Estimates, from a fitted model

For each compound: ML-estimated Poisson's ratio; ML-estimated rigidity modulus [GPa]
Y$_{0.01}$Mg$_{2.99}$Bi$_{1.67}$Sb$_{0.33}$ = 0.34 14
Y$_{6}$N$_{4.95}$C$_{0.05}$ = 0.22 90
KFe2Te2Br15 = 0.29 6.2
TiNb$_{4}$P$_{4}$C = 0.25 120